Properties predicted by machine learning for materials that may not exist (not first-principles results):

ML-r²SCAN+U run on rubidium cobalt fluoride Rb2CoF6 in Fm-3m finished: bulk modulus = 21.3 GPa
ML-r2SCAN meta-GGA run on amorphous lithium oxide (remark: a learned potential made the glass) finished: static dielectric constant = 8.3
ML-r²SCAN+rVV10 run on yttrium aluminum oxide YAl3O6 in P21/c, (001) surface plane finished: ionization energy = 6.54 eV
ML-r²SCAN+rVV10 with HSE06 band edges run on film of cubic InP(110) on orthorhombic ScAlO3(001) finished: valence offset (film less substrate) = 2.58 eV
ML-r²SCAN+rVV10 run on C11H17BrPd in P-1 finished: mean electron effective mass = 7.5 m_e
ML-r2SCAN meta-GGA run on CaGa2SiO6 in P-1 finished: bulk modulus = 125 GPa
ML-r2SCAN meta-GGA run on (001)-oriented Zr3C2Te surface in Pmmm finished: surface energy = 0.48 J/m2
ML-r²SCAN+rVV10 run on Zr3Sc3NbOF24 in I4/mmm finished: mean electron effective mass = 9.3 m_e
ML-r2SCAN meta-GGA run on hafnium aluminum carbide Hf3Al4C6 in R-3m finished: phonon-limited resistivity at 300 K = 34.6 μΩ cm
ML-r²SCAN with HSE06's shift run on amorphous S36W23Ge21Ga20 oxide (remark: a learned potential made the glass; this method failed a lab check) finished: predicted Tauc gap = 4.47 eV
ML-r2SCAN meta-GGA run on Yb3Ge5 on ZnS(110) finished: interface energy = -0.47 J/m²
ML-r2SCAN meta-GGA run on crystalline MoAlN2 on amorphous ZrO2 (remark: a learned potential made the glass; this method failed a lab check) finished: effective work function = 3.65 eV
ML-r²SCAN+rVV10 with HSE06 band edges run on P63/mcm Ti5Si3(10-10) on P-3m1 Er2O2Se(01-11), fit 3 (remark: this method failed a lab check; 4f levels left out) finished: electron barrier = 0.58 eV
ML-HSE06 on a learned potential's paths run on zirconium tin oxide ZrSnO3 in Pm-3m, Zr vacancy hopping, ion charge: 2, path: the easiest finished: migration barrier = 2.64 eV
ML-r²SCAN+rVV10 run on amorphous C84H16 at 2.649 g/cm³ (remark: a learned potential made the glass) finished: formation energy = 0.48 eV/atom
ML-r2SCAN meta-GGA run on barium actinium neptunium carbide BaAcNpC4 in I4mm finished: formation energy = -0.14 eV/atom